Rough figures, taken from calculations and perturbed at random

| compound | symmetry | system | method | result |
|---|---|---|---|---|
| Sc2O3 | Ia-3 | As on interstitial sites with charge -1, bixbyite | approximate r2SCAN | diffusion barrier (in all three dimensions) 1.21 eV |
| monoclinic HfO2 | - | Ar on interstitial sites in charge state 0 | approximate r2SCAN | migration enthalpy (within the (1 0 0) plane) 2.14 eV |